- CrTi$_{4}$O$_{11}$ [P2$_{1}$/m, #11]: ML-r2SCAN electronic contribution to the dielectric constant from r2SCAN 6.19
- NaGaCr$_{4}$S$_{8}$ [F$\bar{4}$3m, #216]: ML-HSEsol electronic dielectric constant 7.18
- La$_{2}$ZrO$_{5}$ [R3m, #160]: ML-HSE06 electronic dielectric constant 4.07
- Na$_{2}$NiO$_{2}$ [P$\bar{3}$m1, #164]: ML-r2SCAN electronic contribution to the dielectric constant from r2SCAN 3.71
- SrAg2Te2 [P-3m1]: ML-HSE06 electronic dielectric constant 7.27
- Na$_{2}$CaMnBr$_{6}$ [C2/m, #12]: ML-r²SCAN+U+rVV10 and HSE06 electronic dielectric constant 3.03
- Ba$_{2}$IrTaO$_{6}$ [Fm$\bar{3}$m, #225]: ML-HSE06 electronic dielectric constant 5.32
- niobium oxide phosphate [Cc, #9]: ML-r2SCAN electronic dielectric constant 3.70
- CeCdBr6 [R-3]: ML-r2SCAN electronic contribution to the dielectric constant from r2SCAN 4.56
- CdInGaTeS$_{3}$ [P1, #1]: ML-HSE06 electronic dielectric constant 5.94
- BaSb [P$\bar{6}$2m, #189]: ML-HSE06 electronic dielectric constant 8.0
- C10H16N2O4 [P21/c]: ML-HSE06 electronic dielectric constant 2.54
- KSr$_{5}$Hf$_{5}$NbO$_{18}$ [Pmmm, #47]: ML-r2SCAN electronic dielectric constant 4.23
- NbSbO5 [Fm-3m]: ML-HSE06 electronic dielectric constant 4.17
- HfSnNb$_{2}$(PO$_{4}$)$_{6}$ [R3, #146]: ML-HSE06 electronic dielectric constant 2.91
- MgIn$_{3}$GeP$_{5}$ [P2$_{1}$, #4]: ML-r2SCAN electronic dielectric constant 9.1
- Mg$_{2}$SnGe$_{5}$Se$_{12}$ [P312, #149]: ML-r²SCAN and HSE06 electronic dielectric constant 7.31
- Ba$_{13}$GeO$_{14}$ [P2$_{1}$/m, #11]: ML-r2SCAN electronic dielectric constant 4.17
- KTlMnBr$_{4}$ [P2$_{1}$/m, #11]: ML-HSE06 electronic dielectric constant 3.31
- SrHf$_{2}$O$_{2}$N$_{2}$ [R$\bar{3}$m, #166]: ML-HSE06 electronic dielectric constant 5.14
- Sc$_{3}$CrO$_{6}$ [R$\bar{3}$, #148]: ML-HSE06 electronic dielectric constant 4.10
- LiSi$_{4}$BiTe$_{2}$S$_{6}$ [C2/m, #12]: ML-r2SCAN electronic dielectric constant 6.32
- RbBaVF$_{6}$ [P3m1, #156]: ML-HSE06 electronic dielectric constant 2.27
- Na$_{2}$Cd$_{3}$(P$_{2}$O$_{7}$)$_{2}$ [P$\bar{1}$, #2]: ML-r2SCAN electronic dielectric constant 2.78
- K$_{2}$AgTaS$_{4}$ [Fddd, #70]: ML-r²SCAN and r²SCAN+rVV10 electronic dielectric constant 4.01
- tantalum oxide nitride [P2$_{1}$/c, #14]: ML-HSE06, on the structure from r²SCANh optical dielectric constant ε$_{∞}$ calculated with HSE06 7.25
- MgMnPd(PO4)3 [Cc]: ML-HSE06 electronic dielectric constant 3.83
- MgMn2Mo3O12 [P2/c]: ML-r²SCAN+U and HSE06 electronic dielectric constant 4.38
- Bi$_{24}$O$_{37}$ [P1, #1]: ML-HSE06 electronic dielectric constant 5.33
- Ba7ZrAs2N4 [P4/nmm]: ML-HSE06 electronic dielectric constant 7.16
- Na3YS3 [R-3]: ML-r2SCAN electronic dielectric constant 3.97
- CaMg$_{2}$Re$_{3}$Cl$_{3}$O$_{12}$ [C2/c, #15]: ML-r2SCAN electronic dielectric constant 2.82